Estimated by a model fitted to DFT

Task: estimate the estimated HSE06 result for Si on N's site next to interstitial Li in wurtzite AlN.
Answer: binding energy (Fermi level at mid-gap) 1.05 eV